ML-r2SCAN+rVV10 gives a (10-1) slab of Cs2NiP2S6 (P21/c) (from the bulk band edges) a valence band maximum below the vacuum level of 4.8 eV.
ML-r2SCAN+U predicts that Ba5YbDy2BiO12 (R-3) (evaluated at temperature T = 300 K) has a lattice thermal conductivity κ_pure of isotopically pure material of 1.9 W/mK.
ML-r2SCAN gives a dilute W solute in Ti (I-43m) a solution energy relative to the elemental solute of 0.5 eV.
ML-r2SCAN+rVV10 with HSE06 band edges gives the cubic CaO(100)/monoclinic ScAl3N4(010) [wurtzite (11-20)] heterojunction a ΔEv (film relative to the substrate) of -1.0 eV.
ML-r2SCAN+rVV10 gives monolayer phosphorene on RuO2(110) an unrelaxed W_sep of 2.1 J/m².
an ML model of a dielectric-dependent hybrid+SOC gives the Pb0.5Ca0.5SnO3/AgTaO3 heterojunction on NaNbO3(001) (remark: this method failed a lab check) a ΔEv (first layer relative to the second layer) of 0.3 eV.
ML-r2SCAN gives a-ZrO2 with an Ir3Cd metal gate (remark: a learned potential made the glass; this method failed a lab check) an effective gate work function φm,eff of 4.3 eV.
ML-r2SCAN with HSE06 band edges gives PtGe on an AlGaN2(10-10) substrate (remark: this method failed a lab check) a Schottky barrier to the conduction band of 2.0 eV.